Task: estimate the ML-r2SCAN+rVV10 result for the Au(110)–1L-GeSe interface.
Answer: unrelaxed work of separation 1.11 J/m²

Q: What does ML-r2SCAN+rVV10 give for the RuAl(110)–1L-SnSe interface?
A: The unrelaxed work of separation is 2.73 J/m².

Q: What does ML-r2SCAN+rVV10 give for the TaN(100)–1L-InSe interface?
A: The unrelaxed work of separation is 2.59 J/m².

Q: What does ML-r2SCAN+rVV10 give for the Os(0001)–1L-ZrSe<sub>2</sub> interface?
A: The unrelaxed work of separation is 1.47 J/m².

Task: estimate the ML-r2SCAN+rVV10 result for the In(001)–1L-WSe<sub>2</sub> interface.
Answer: unrelaxed work of separation 0.37 J/m²

Q: What does ML-r2SCAN+rVV10 give for the PdBi<sub>2</sub>–1L-MoSe<sub>2</sub> interface?
A: The unrelaxed work of separation is 0.36 J/m².

Task: estimate the ML-r2SCAN+rVV10 result for the TiSe<sub>2</sub>–1L-PtS<sub>2</sub> interface.
Answer: unrelaxed work of separation 0.29 J/m²

Task: estimate the ML-r2SCAN+rVV10 result for monolayer GeS on Ru(10-10).
Answer: unrelaxed work of separation 3.76 J/m²